Q: What does ML-HSE06 + SOC give for the interface of GaSb0.6875As0.3125 with GaSb0.3125As0.6875 on a (001) GaSb substrate (remark: this method failed a lab check)?
A: The electron barrier from GaAs0.3125Sb0.6875 into GaAs0.6875Sb0.3125 is -0.23 eV.

Q: What does ML-HSE06 + SOC give for AlAs/In0.125Al0.875As on InP(001) (remark: this method failed a lab check)?
A: The electron barrier from AlAs into In0.125Al0.875As is 0.10 eV.

Task: estimate the ML-HSE06 + SOC result for Al0.4375Ga0.5625As0.625Sb0.375/In0.5Al0.4375Ga0.0625As on GaAs(110) (remark: this method failed a lab check).
Answer: electron barrier from Al0.4375Ga0.5625As0.625Sb0.375 into In0.5Al0.4375Ga0.0625As -0.20 eV

Task: estimate the ML-HSE06 + SOC result for the interface of Ga0.25In0.75As with Al0.8125In0.1875As on a (001) In0.375Al0.625As substrate (remark: this method failed a lab check).
Answer: electron barrier from In0.75Ga0.25As into In0.1875Al0.8125As 0.89 eV

Q: What does ML-HSE06 + SOC give for In0.5Ga0.5P/AlAs0.4375P0.5625 on GaAs(001) (remark: this method failed a lab check)?
A: The electron barrier from In0.5Ga0.5P into AlAs0.4375P0.5625 is -0.30 eV.

Q: What does ML-HSE06 + SOC give for the interface of Ga0.5625In0.4375As with Zn0.5Mg0.5Se0.5Te0.5 on a (001) InP substrate (remark: this method failed a lab check)?
A: The electron barrier from In0.4375Ga0.5625As into Zn0.5Mg0.5Se0.5Te0.5 is 1.06 eV.

Q: What does ML-HSE06 + SOC give for In0.875Ga0.125As/Al0.5Ga0.5As0.3125Sb0.6875 on InAs(001) (remark: this method failed a lab check)?
A: The electron barrier from In0.875Ga0.125As into Al0.5Ga0.5As0.3125Sb0.6875 is 1.10 eV.

Q: What does ML-HSE06 + SOC give for the interface of In0.875Al0.125As0.0625P0.9375 with In0.6875Ga0.3125As0.4375P0.5625 on a (001) GaAs substrate (remark: this method failed a lab check)?
A: The electron barrier from In0.875Al0.125As0.0625P0.9375 into In0.6875Ga0.3125As0.4375P0.5625 is -0.23 eV.